Estimated by a model fitted to DFT

Task: estimate the ML-HSE06 result for a vacancy of Al next to interstitial Li in α-Al2O3.
Answer: binding energy associated with v_Al(0) + Li_i(+1) → v_Al–Li_i(+1) 1.7 eV

Task: estimate the ML-estimated HSE06 result for Mn at an interstitial site directly beside Mg on the Ga sublattice in InGaZnO4 [P2/m] (an ordered alloy) (remark: shallow levels aren't counted).
Answer: +1/0 ionization level above the VBM 2.63 eV

Q: What does ML-predicted HSE06 give for a Si_In substitution paired with a C atom at an interstitial site in bixbyite In2O3 [Ia-3]?
A: The Fermi-level-dependent binding energy at mid-gap is 0.4 eV.

Task: estimate the ML-estimated HSE06 result for the N_O-Zn_Hf complex in HfZrO4 [Pc] (an ordered alloy) (remark: shallow levels aren't counted).
Answer: transition level above valence band (-1/-3) 2.55 eV

Q: What does ML-HSE06 give for Y on Ga's site next to a vacancy of N in alpha-GaN?
A: The binding energy (positive if they attract) (between neutral defects) is 0.85 eV.

Q: What does ML-HSE06 give for the Mo_B-N_B complex in h-BN [P63/mmc] (remark: shallow levels aren't counted)?
A: The transition level above valence band (+3/+2) is 0.34 eV.

Task: estimate the ML-r2SCAN result for the +1 state of interstitial Hf in GaSb (zinc-blende).
Answer: hopping barrier for long-range diffusion 1.72 eV

Q: What does surrogate HSE06 give for F substituting for S paired with a Nb atom occupying a W site in bulk 2H-WS2?
A: The binding energy evaluated at the valence band's top is 0.92 eV.

Q: What does estimated HSE06 give for a complex of gallium replacing a cadmium atom and an extra, interstitial nitrogen atom in sphalerite-type CdTe (remark: shallow levels aren't counted)?
A: The energy of the +2/+1 transition above the valence band top is 0.05 eV.

Task: estimate the ML-estimated r2SCAN result for the +3 state of Cr on interstitial sites in 4H-SiC.
Answer: diffusion barrier 3.02 eV

Task: estimate the ML-HSE06 result for the W-on-Ga substitution and one N atom in an interstitial position on neighbouring sites in β-Ga2O3 (remark: shallow levels aren't counted).
Answer: ε(+2/+1) above the valence band maximum 2.45 eV

Q: What does ML-estimated HSE06 give for Be occupying one Si site and Zn at a site normally held by Si side by side in diamond cubic Si [Fd-3m]?
A: The binding energy (positive if they attract) (Be_Si(-2) + Zn_Si(0) → Be_Si–Zn_Si(-2)) is 0.72 eV.

Task: estimate the ML-estimated HSE06 result for Mo on the Sc sublattice adjacent to the Zr_Sc substitutional defect in cubic Sc2O3.
Answer: energy gain upon Mo_Sc(+1) + Zr_Sc(+1) → Mo_Sc–Zr_Sc(+2) -0.13 eV

Q: What does ML-HSE06 give for Zn_int in the +2 charge state in ZrO2 [P42/nmc] (tetragonal)?
A: The migration energy is 1.1 eV.

Task: estimate the ML-estimated DFT-HSE06 result for vanadium hopping between interstitial positions in zincblende boron monoarsenide (q=0).
Answer: migration barrier 2.5 eV

Q: What does surrogate HSE06 give for the nearest-neighbour configuration of the C_Cu substitutional defect and the Mn_Cu substitutional defect in cuprite Cu2O (remark: shallow levels aren't counted)?
A: The ε(+2/+1) − E_V is 0.49 eV.

Task: estimate the ML-estimated HSE06 result for the F_i-N_i complex in wurtzite ZnO.
Answer: defect-pair binding energy for F_i(-1) + N_i(+1) → F_i–N_i(0) 1.43 eV

Task: estimate the estimated HSE06 result for Mn on the Sn sublattice as a nearest neighbour of Ga on the Sn sublattice in rutile SnO2 (remark: shallow levels aren't counted).
Answer: transition level for +1/0 relative to the VBM 0.79 eV

Q: What does ML-estimated r2SCAN give for diffusing Ru interstitials carrying total charge +2 in LiTaO3 (rhombohedral)?
A: The kinetic barrier to long-range diffusion is 2.31 eV.

Q: What does ML-r2SCAN give for interstitially diffusing Sb carrying total charge 0 in GaP (zinc-blende)?
A: The kinetic barrier to long-range diffusion is 0.77 eV.

Task: estimate the surrogate HSE06 result for the C_La-V_La pair in hexagonal La2O3 [P-3m1].
Answer: binding energy (positive if they attract) (Fermi level at the conduction band's bottom) -1.48 eV

Task: estimate the surrogate r2SCAN result for Pt on interstitial sites, q = 0 in orthorhombic YF3.
Answer: kinetic barrier to long-range diffusion 1.16 eV

Q: What does ML-HSE06 give for interstitial Li beside a Cu_i interstitial in zinc-blende ZnSe [F-43m]?
A: The binding energy (positive if they attract) (between neutral defects) is 0.92 eV.

Q: What does surrogate HSE06 give for a single Ba atom replacing In next to F occupying one P site in zinc-blende InP [F-43m]?
A: The pair binding energy (Ba_In(-1) + F_P(+1) → Ba_In–F_P(0)) is 1.54 eV.

Task: estimate the ML-HSE06 result for the 1NN complex of the Li interstitial with Al occupying one Si site in zircon-type ZrSiO4.
Answer: binding energy with pair and constituents neutral 6.11 eV

Q: What does surrogate HSE06 give for the Ca_Hf-Co_i complex in monoclinic HfO2 [P21/c] (remark: shallow levels aren't counted)?
A: The +2/+1 charge-state transition energy above the VBM is 0.17 eV.

Task: estimate the surrogate HSE06 result for the Y_Ge substitutional defect in the first coordination shell of one Ba atom in place of a host Ge atom in quartz-type GeO2.
Answer: binding energy of the pair in charge state -1 1.5 eV

Task: estimate the estimated HSE06 result for a complex of an extra, interstitial C atom and a F interstitial in diamond.
Answer: binding energy (attraction positive) for C_i(+1) + F_i(-1) + h⁺ → C_i–F_i(+1) 3.06 eV

Q: What does ML-predicted r2SCAN give for Sb_i in charge state +1 in AlAs (zinc-blende)?
A: The energy barrier for diffusion (excluding formation) is 1.1 eV.

Task: estimate the ML-predicted HSE06 result for Si occupying one Ti site immediately neighbouring a single Ni interstitial in tetragonal SrTiO3 (remark: shallow levels aren't counted).
Answer: +1/0 level below the conduction band minimum 0.4 eV

Q: What does ML-estimated HSE06 give for a complex of the Re_Ti substitutional defect and Zn substituting for Ti at nearest-neighbour separation in rutile (TiO2)?
A: The pair binding energy for a Fermi level at the host's own trapped hole's level is 0.26 eV.

Task: estimate the ML-predicted HSE06 result for selenium on the germanium site next to silicon replacing a germanium atom in diamond-cubic Ge [Fd-3m] (remark: shallow levels aren't counted).
Answer: ε(+2/+1) measured down from the conduction band edge 0.05 eV